Surrogate-model predictions

compound; case; theory; remark; transition level above valence band (+1/0) [eV]
silicon; first-neighbour pair formed by Be on the Si sublattice and Au on the Si sublattice; ML-HSE06; shallow levels aren't counted; 0.04